β-Al0.5Ga1.5O3/β-Lu2O3 on β-Al1.5Ga0.5O3(−201); an ML model of a dielectric-dependent hybrid+SOC (remark: this method failed a lab check); conduction band offset (β-Lu2O3 relative to β-Al0.5Ga1.5O3) 1.29 eV
Hf2WO7 (P-1, triclinic); ML-DFT-HSE06; estimated VBM–CBM gap 3.97 eV
Ni3Zr deposited on amorphous SiO2; ML-DFT-r2SCAN (remark: a learned potential made the glass); unrelaxed work of separation 1.35 J/m²
Ga5As3 (Pnma, orthorhombic); ML-DFT-PBEsol; E_form -0.17 eV atom⁻¹
KBr(001) (rock salt structure)/W(110) interface; ML-r2SCAN+rVV10 (remark: this method failed a lab check); work of separation 0.45 J/m²
Zn2AsN (I-42d); ML-r2SCAN+rVV10; bulk elastic modulus 104 GPa
monolayer phosphorene on Zn(10-10); ML-r2SCAN+rVV10; unrelaxed work of separation W_sep 0.51 J/m²
NbVTaO6 (C2/c, monoclinic); ML-r2SCAN+U; effective mass of electrons 2.00 mₑ
Fe3CoNi6 (Cmmm, orthorhombic); ML-DFT-r2SCAN; electron-phonon resistivity at 300 K 2.84 uOhm cm
LaIr2As2 (P3221, trigonal), temperature: 300; ML-r2SCAN+rVV10; isotropic average of the lattice thermal conductivity tensor at 300 K without isotopic disorder (phonon Boltzmann equation, r2SCAN meta-GGA) 3.4 W m-1 K-1
Y12Sc3Ti13S39 (P-1), (100) surface; ML-DFT-r2SCAN; specific surface energy 0.76 J/m²
IrO2/BP(110) interface; ML-DFT-r2SCAN; specific interface energy γ_i -2.60 J/m²
amorphous Ge0.39Ga0.32Mg0.2Ti0.09O0.889N0.5; ML-DFT-r2SCAN (remark: a learned potential made the glass); estimated E_gap (incl. tail states) 2.51 eV
Re3Bi deposited on amorphous HfO2; ML-DFT-r2SCAN (remark: a learned potential made the glass; this method failed a lab check); EWF 4.39 eV
Li3Zn2Ba2Al3S10 (P1, triclinic), (100) facet; ML-DFT-r2SCAN; specific surface energy 0.53 J/m²
amorphous 32.5B2O3–45GeO2–22.5SiO2 (mol%); ML-DFT-r2SCAN (remark: a learned potential made the glass); static dielectric constant 4.26